ML-r2SCAN meta-GGA gives a La₃Sn₇/diamond(110) Schottky junction an interface energy of 4.0 J/m².
ML-r2SCAN meta-GGA gives Rb₂NaPaSe₄ (P2/m, #10) an electronic permittivity by r2SCAN of 4.9.
ML-r2SCAN meta-GGA gives glassy SiO₂-B₂O₃-Al₂O₃ (molar ratio 67.5:25.2:7.3) (remark: a learned potential made the glass) a static dielectric constant of 3.9.
ML-r2SCAN meta-GGA gives an amorphous SiO₂/HfO₂ stack with a layer of protactinium oxide (remark: a learned potential made the glass; this method failed a lab check; the HfO2 is largely crystalline) a threshold shift of -0.21 V.
ML-r2SCAN meta-GGA gives Cs₂PbS₃ (Imm2, #44) (remark: without LO-TO splitting) a highest zone-center phonon frequency of 344 cm-1.
ML-r2SCAN+rVV10 with HSE06 band edges predicts that Hf(0001) on a LaYO₃(110) substrate (remark: this method failed a lab check) has an electron barrier of 2.0 eV.
ML-DD-RSH-CAM gives Mg_Y in Y₃ScS₆ (R3̄, #148) (remark: further charges may be stable) a transition level above valence band (0/-1) of 0.8 eV.
ML-r2SCAN meta-GGA gives Sc₂GeS (P4/nmm, #129) a bulk modulus of 89 GPa.
an ML model of the study of adsorption in HSE06+D4 (starting from r2SCAN's structures) predicts that the (111) surface of Fe (Fm-3m) has an adsorption energy of CO by HSE06+D4 of -2.1 eV.
ML-HSE06 with spin–orbit coupling predicts that In0.625Al0.375As0.875Sb0.125/In0.125Al0.875Sb on GaSb(001) (remark: this method failed a lab check) has an electron barrier from the first layer into the second of 1.0 eV.
ML-r2SCAN and r2SCAN+rVV10 gives LiAuCl₄ (lithium tetrachloroaurate(III)) (C2/c, #15) a static dielectric constant of 5.8.
ML-r2SCAN meta-GGA gives BaLu₈Be₂V₂O₁₉ (P3̄m1, #164) a hole mass of 15 m_e.
ML-r2SCAN meta-GGA predicts that V_Ga× in Ca₅Pd₂Ga (I4/mcm, #140) (at the Ga-rich extreme) has a formation energy of 1.7 eV.
an ML model of a learned potential predicts that glassy Te₆₃Si₁₄Se₁₃Ge₁₀ has a density of 4.7 g/cm³.
ML-r2SCAN+rVV10 gives a neutral Zn vacancy in ZnS (F-43m) (Zn-rich) a formation energy of 4.7 eV.
ML-r2SCAN meta-GGA gives RuCoP (Pnma, #62) a mean linear thermal expansion at 300 K of 9 ppm/K.